Values estimated by a neural network.

With ML-r2SCAN+rVV10, we obtain for orthorhombic FeSe (Pbcm, no. 57) an isotopically pure average lattice thermal conductivity at 300 K (r2SCAN, BTE) of 2.81 W/(m K).

With ML-HSE06, we obtain for orthorhombic Y3AsSb2 (Cmmm, no. 65) a predicted bandgap of 0.00 eV.